These calculated values have been blurred a little, so none is exact

ZnS [F-43m], K migration by the interstitial mechanism, zinc-blende, charge +1
functional: approximate r2SCAN
remark: The lowest form's or the saddle's largest moves, in the smaller cell and then in HSE06, add up to over 0.8 Å, so HSE06's value is less sure
E$_{m}$ (3D): 0.06 eV

wurtzite GaN [P63mc], C on N's site next to Mg on Ga's site
functional: approximate HSE06
transition level ε(-2/-1) measured from the VBM: 1.74 eV

4H-SiC [P63mc], C on Si's site next to interstitial C
functional: approximate HSE06
transition level ε(+1/+2) measured from the VBM: 1.05 eV

α-quartz SiO2 [P3221], C on O's site next to Mg on Si's site
functional: approximate HSE06
remark: C_O–Mg_Si(+2) has rearranged away from the named sites; C_O–Mg_Si(+2) may not be converged; C_O–Mg_Si(+1) may not be converged
transition level ε(+1/+2) measured from the VBM: 3.57 eV